Estimates, from a fitted model

Columns: ML-estimated volume per atom [Å³]; ML-estimated formation enthalpy [eV/atom]; ML-estimated bulk modulus [GPa]
YH8N3Cl6, 15.10 -0.9 15.9
Er0.29Sc0.71Ru0.87O0.1, 17.37 -0.77 140
K3SmP2S8, 26.5 -1.3 20.6
Sc2TiNi5B2, 11.92 -0.60 172
PrGa4, 19.94 -0.52 75
V2Mn15I2N8O, 13.07 -0.63 108
Al8CuH12Br, 12.64 -0.09 32.4
Sr4BMoO8, 14.31 -2.9 85